Estimates, from a fitted model

# ML-estimated fundamental gap [eV]
Ga1 S2 Sc1 (I4/mcm, #140): 1.31
Cd3 Cs2 Se4: 2.66
Cu1 Ge1 Sb1 Se1: 0.74
K2 O28 S4 Ta7 Y1: 4.01
Hf1 Mn1 N2: 1.63
Cs2SnBr2.44Cl3.56: 3.80
Ba2MgO2Cl1.98I0.02: 5.13
Hf1 N3 Nb1: 1.58